These calculated values have been blurred a little, so none is exact

compound & space group & case & functional & migration barrier (within the (0 0 1) plane) [eV] \\
\hline
SiC & P63mc & La migration by the interstitial mechanism, 4H, charge +3 & approximate HSE06 & 2.48 \\